Predictions of a model fitted to DFT for materials that may not exist (not first-principles results)

Ca3Ni in contact with amorphous Al2O3 was studied in ML-DFT-r2SCAN (remark: a learned potential made the glass; this method failed a lab check), where its effective work function equals 3.26 eV.

Ca3Be on amorphous ZrO2 was studied in ML-DFT-r2SCAN (remark: a learned potential made the glass; this method failed a lab check), where its effective work function equals 3.55 eV.

Within ML-DFT-r2SCAN, Cd3Hf on amorphous ZrO2 (remark: a learned potential made the glass; this method failed a lab check) is found to have an effective work function of 3.72 eV.

Nb3Sr on amorphous ZrO2 was studied in ML-DFT-r2SCAN (remark: a learned potential made the glass; this method failed a lab check), where its effective work function equals 3.53 eV.

Within ML-DFT-r2SCAN, BeTi in contact with amorphous HfO2 (remark: a learned potential made the glass; this method failed a lab check) is found to have an effective work function of 3.58 eV.

Within ML-DFT-r2SCAN, CrTi in contact with amorphous Al2O3 (remark: a learned potential made the glass; this method failed a lab check) is found to have an effective work function of 3.69 eV.

Within ML-DFT-r2SCAN, crystalline HfTaC2 in contact with amorphous HfSiO4 (remark: a learned potential made the glass; this method failed a lab check) is found to have an effective work function of 4.17 eV.

Within ML-DFT-r2SCAN, largely disordered Al3Pt on amorphous Al2O3 (remark: a learned potential made the glass; this method failed a lab check) is found to have an effective work function of 3.64 eV.

largely disordered BaSi in contact with amorphous ZrO2 was studied in ML-DFT-r2SCAN (remark: a learned potential made the glass; this method failed a lab check), where its effective work function equals 3.52 eV.

Within ML-DFT-r2SCAN, Os3Al in contact with amorphous ZrO2 (remark: a learned potential made the glass; this method failed a lab check) is found to have an effective work function of 4.19 eV.

Within ML-DFT-r2SCAN, Ga3Al in contact with amorphous HfO2 (remark: a learned potential made the glass; this method failed a lab check) is found to have an effective work function of 3.68 eV.

Within ML-DFT-r2SCAN, crystalline AlRu in contact with amorphous SiO2 (remark: a learned potential made the glass; this method failed a lab check) is found to have an effective work function of 4.29 eV.

Within ML-DFT-r2SCAN, crystalline ScZrC2 in contact with amorphous HfSiO4 (remark: a learned potential made the glass; this method failed a lab check) is found to have an effective work function of 3.84 eV.

Within ML-DFT-r2SCAN, Ni3W in contact with amorphous HfO2 (remark: a learned potential made the glass; this method failed a lab check) is found to have an effective work function of 4.22 eV.

crystalline Ti3TaC4 in contact with amorphous Al2O3 was studied in ML-DFT-r2SCAN (remark: a learned potential made the glass; this method failed a lab check), where its effective work function equals 4.28 eV.

Sn3Ta in contact with amorphous ZrO2, with 2 interfacial O atoms per nm² was studied in ML-DFT-r2SCAN (remark: a learned potential made the glass; this method failed a lab check), where its effective work function equals 4.27 eV.

Within ML-DFT-r2SCAN, crystalline Zr3NbN4 in contact with amorphous SiO2 (remark: a learned potential made the glass; this method failed a lab check) is found to have an effective work function of 3.22 eV.

Within ML-DFT-r2SCAN, TiPd on amorphous ZrO2 (remark: a learned potential made the glass; this method failed a lab check) is found to have an effective work function of 3.87 eV.

Hf3Os in contact with amorphous HfO2 was studied in ML-DFT-r2SCAN (remark: a learned potential made the glass; this method failed a lab check), where its effective work function equals 3.47 eV.

Zr3Ru in contact with amorphous Al2O3, with 4.5 interfacial O atoms per nm² was studied in ML-DFT-r2SCAN (remark: a learned potential made the glass; this method failed a lab check), where its effective work function equals 3.65 eV.

Cu3Nb on amorphous HfO2 was studied in ML-DFT-r2SCAN (remark: a learned potential made the glass; this method failed a lab check), where its effective work function equals 3.94 eV.

Within ML-DFT-r2SCAN, crystalline MgMo in contact with amorphous ZrO2 (remark: a learned potential made the glass; this method failed a lab check) is found to have an effective work function of 3.58 eV.

Within ML-DFT-r2SCAN, W3Ir on amorphous Al2O3 with 2 O/nm² between them (remark: a learned potential made the glass; this method failed a lab check) is found to have an effective work function of 4.44 eV.

Within ML-DFT-r2SCAN, AlAu on amorphous ZrO2 with 7 O/nm² between them (remark: a learned potential made the glass; this method failed a lab check) is found to have an effective work function of 3.98 eV.

largely disordered Cd on amorphous Al2O3 was studied in ML-DFT-r2SCAN (remark: a learned potential made the glass; this method failed a lab check), where its effective work function equals 3.95 eV.

Within ML-DFT-r2SCAN, PbSn on amorphous Al2O3 (remark: a learned potential made the glass; this method failed a lab check) is found to have an effective work function of 4.20 eV.

Nb3Rh on amorphous SiO2 was studied in ML-DFT-r2SCAN (remark: a learned potential made the glass; this method failed a lab check), where its effective work function equals 4.01 eV.

crystalline W3TiN4 on amorphous HfO2 with 2 O/nm² between them was studied in ML-DFT-r2SCAN (remark: a learned potential made the glass; this method failed a lab check), where its effective work function equals 4.20 eV.

Within ML-DFT-r2SCAN, Cu3Al in contact with amorphous SiO2 (remark: a learned potential made the glass; this method failed a lab check) is found to have an effective work function of 4.12 eV.

crystalline CrNb in contact with amorphous HfO2 was studied in ML-DFT-r2SCAN (remark: a learned potential made the glass; this method failed a lab check), where its effective work function equals 3.78 eV.

Within ML-DFT-r2SCAN, Y3Pb in contact with amorphous HfO2 (remark: a learned potential made the glass; this method failed a lab check) is found to have an effective work function of 3.25 eV.

Within ML-DFT-r2SCAN, Fe3Si on amorphous ZrO2 (remark: a learned potential made the glass; this method failed a lab check) is found to have an effective work function of 4.26 eV.